Estimates for ideal, clean interfaces

Ta2GaC(0001)/YRh2(111)
functional: ML-estimated r²SCAN+rVV10
work of separation: 4.04 J m-2

CaTi2O4(021)/NaInS2(10-11)
functional: ML-estimated r²SCAN+rVV10
remark: this method failed a lab check: work of separation
work of separation: 2.11 J m-2